Estimated by a model fitted to DFT

[ML-estimated r2SCAN+rVV10] platinum manganese (001) grown on TaIr3 (111): work of separation = 4.75 J/m²
[ML-estimated r2SCAN+rVV10] Ta3Al2C (110) grown on Nb3Pt (110): work of separation = 5.14 J/m²
[ML-estimated r2SCAN+rVV10] molybdenum disilicide (001) grown on lithium niobate (11-20) (remark: this method failed a lab check: work of separation): work of separation = 1.68 J/m²
[ML-estimated r2SCAN+rVV10] nickel monosilicide (001) grown on tantalum diboride (10-11): work of separation = 2.56 J/m²